Surrogate-model predictions

ML-estimated r²SCAN+rVV10 predicts that D03 LaMg$_{3}$(110) on a hexagonal WC(10-10) substrate has a work of interfacial separation of 3.25 J m-2. ML-estimated r²SCAN+rVV10 predicts that Cmc21 MoP2(010) on Pnma Ca2Ge(001) (remark: this method failed a lab check: work of separation) has a work of interfacial separation of 1.5 J m-2. ML-estimated r²SCAN+rVV10 predicts that cubic HfN(100) on a cubic Rb$_{2}$S(110) substrate (remark: this method failed a lab check: work of separation) has a work of interfacial separation of 0.6 J m-2. ML-estimated r²SCAN+rVV10 gives hexagonal TiSe(10-10) on a tetragonal Ir$_{3}$Si(110) substrate a work of interfacial separation of 3.77 J m-2. ML-estimated r²SCAN+rVV10 predicts that orthorhombic Nb$_{3}$B$_{4}$(001) on a monoclinic ZrTe$_{3}$(001) substrate has a work of interfacial separation of 2.06 J m-2. ML-estimated r²SCAN+rVV10 gives Fm-3m Co2MnSi(110) on I-43d Y2C3(110) a work of interfacial separation of 2.57 J m-2. ML-estimated r²SCAN+rVV10 gives monoclinic NbTe$_{2}$(20-1) on a trigonal Co$_{2}$AlSi$_{2}$(01-11) substrate a work of interfacial separation of 0.83 J m-2. ML-estimated r²SCAN+rVV10 predicts that CsCl-type TbZn(110) on a cubic MnSe(100) substrate (remark: this method failed a lab check: work of separation) has a work of interfacial separation of 1.67 J m-2. ML-estimated r²SCAN+rVV10 predicts that trigonal CaO$_{2}$H$_{2}$(0001) on a rhombohedral SbI$_{3}$(0001) substrate has a work of interfacial separation of 0.22 J m-2. ML-estimated r²SCAN+rVV10 gives orthorhombic Ir$_{2}$Si(010) on a cubic HfB$_{12}$(100) substrate a work of interfacial separation of 4.46 J m-2. ML-estimated r²SCAN+rVV10 gives Pbam Ti9Se2(010) on Pnnm CuSe2(010) a work of interfacial separation of 2.56 J m-2. ML-estimated r²SCAN+rVV10 predicts that Fm-3m Fe3Si(100) on P-4m2 InGaP2(100) [zincblende (110)] (remark: this method failed a lab check: work of separation) has a work of interfacial separation of 2.81 J m-2. ML-estimated r²SCAN+rVV10 gives P-6m2 LiPd(0001) on Cmcm Pd3Te2(010) a work of interfacial separation of 2.32 J m-2. ML-estimated r²SCAN+rVV10 predicts that hexagonal TaB$_{2}$(10-11) on a L12 Ni$_{3}$Si(110) substrate has a work of interfacial separation of 4.21 J m-2. ML-estimated r²SCAN+rVV10 predicts that P42/mnm RuO2(101) on Fm-3m PtIn2(111) has a work of interfacial separation of 1.23 J m-2. ML-estimated r²SCAN+rVV10 gives cubic LaS(100) on a brownmillerite Ba$_{2}$In$_{2}$O$_{5}$(100) substrate (remark: this method failed a lab check: work of separation) a work of interfacial separation of 2.25 J m-2.